DyLiSe2 (space group R-3m) was studied in ML-r2SCAN meta-GGA, where its electron effective mass equals 0.45 electron masses.

Within ML-r2SCAN+U, Mn2Ni2O11Se2 (space group P21/m) is found to have an electron effective mass of 2.17 electron masses.

F9Na3S2Sr5 (space group Cmmm) was studied in ML-r2SCAN meta-GGA, where its electron effective mass equals 0.51 electron masses.

Within ML-r2SCAN+rVV10, CsCuTe (space group Cmcm) is found to have an electron effective mass of 0.43 electron masses.

Within ML-r2SCAN meta-GGA, Al2Ba2CO7 (space group P21) is found to have an electron effective mass of 0.56 electron masses.

Li2NaO4P (space group Pmn21) was studied in ML-r2SCAN, without spin-orbit coupling, over all directions, where its electron effective mass equals 0.55 electron masses.

Within ML-r2SCAN+rVV10, Ge3Se4Sn (space group Pmn21) is found to have an electron effective mass of 0.35 electron masses.

Within ML-r2SCAN+rVV10, HgK2S2 (space group Pbcm) is found to have an electron effective mass of 0.62 electron masses.

Mg3Mn2TiO9 (space group P63/mmc) was studied in ML-r2SCAN+U, where its electron effective mass equals 2.38 electron masses.

FeIn11Mo12O48 (space group Cmmm) was studied in ML-r2SCAN+U, where its electron effective mass equals 4.6 electron masses.

Within ML-HSE06 with spin-orbit coupling where it matters, over all directions, AgNbO5Ti (space group C2/m) is found to have an electron effective mass of 1.15 electron masses.

Within ML-r2SCAN meta-GGA, Ba4CaF4Ga2S6 (space group Cmce) is found to have an electron effective mass of 0.80 electron masses.

Br2CaI2Rb2 (space group I4/mmm) was studied in ML-r2SCAN+rVV10, where its electron effective mass equals 0.38 electron masses.

Within ML-r2SCAN+U, In9O10 (space group P-1) is found to have an electron effective mass of 0.47 electron masses.

Within ML-r2SCAN meta-GGA, CuDy3Se7Si (space group P63) is found to have an electron effective mass of 0.65 electron masses.

Within ML-r2SCAN+U, Sr2MnO3 (space group Immm) is found to have an electron effective mass of 0.48 electron masses.